{"formula": "RaTl2F8", "sg": "C2/m, No. 12", "xc": "ML-r²SCAN shifted to the HSE06 gap", "threshold energy for direct absorption of 10 per micrometer [eV]": 5.1}
{"formula": "Ca2MgSn2O7", "sg": "P-42_1m, No. 113", "xc": "ML-hybrid DFT (HSE06)", "predicted minimum direct band gap [eV]": 4.1}
{"formula": "Ba6TeSe2O3", "sg": "C2/m, No. 12", "xc": "ML-r²SCAN+rVV10", "speed of sound (transverse waves) [km/s]": 2.0}
{"formula": "Ca3AuGa3", "sg": "C2/m, No. 12", "xc": "ML-DFT (r2SCAN)", "resistivity scaling figure of merit ρλ for the best axis [×10⁻¹⁶ Ω m²]": 13}
{"formula": "CsAgAl2Cl8", "sg": "P-3, No. 147", "xc": "ML-r²SCAN+rVV10", "splitting of the top two valence bands [eV]": 0.00}
{"formula": "AlInAs2(100) [zincblende (110)]/RbBr(100) stack", "xc": "ML-r²SCAN+rVV10 with HSE06 band edges", "conduction-band edge of AlInAs2 above that of RbBr [eV]": -1.6}
{"formula": "TiW2S6", "sg": "P4212", "xc": "ML-r²SCAN+U", "predicted minimum direct band gap [eV]": 0.7}
{"formula": "VNb5Si2", "sg": "Pmm2, No. 25", "xc": "ML-DFT (r2SCAN)", "longitudinal speed of sound [km/s]": 6.4}
{"formula": "Sc3FeC3", "sg": "Pbam, No. 55", "xc": "ML-DFT (r2SCAN)", "interconnect figure of merit ρλ [×10⁻¹⁶ Ω m²]": 36}
{"formula": "NdMnGa2", "sg": "I-43m", "xc": "ML-DFT (r2SCAN)", "negative of the ratio of the real to the imaginary part of the permittivity at 633 nm": 0.0}
{"formula": "CaZrVGe2", "sg": "Fd-3m, No. 227", "xc": "ML-DFT (r2SCAN)", "reflectivity (650 nm) [%]": 47}
{"formula": "Mn3Al4Fe3Ir3", "sg": "I4/mmm, No. 139", "xc": "ML-DFT (r2SCAN)", "interband contribution to ε_2 at 0.5 eV": 57}
{"formula": "SnMo2Se2S4", "sg": "C2/m, No. 12", "xc": "ML-r²SCAN+rVV10 shifted to the HSE06 gap", "threshold energy for direct absorption of 1 per micrometer [eV]": 1.3}
{"formula": "VMoRh2", "sg": "Cmmm", "xc": "ML-DFT (r2SCAN)", "wavelength at the reflectance minimum [nm]": 511}
{"formula": "GeOSe", "sg": "Pmmn", "xc": "ML-r²SCAN+rVV10", "density of states at the Fermi level [per eV per atom]": 0.13}
{"formula": "Sr2MgSnO5", "sg": "Cmc2_1, No. 36", "xc": "ML-DFT (r2SCAN)", "maximum piezoelectric strain constant in shear [pC/N]": 24}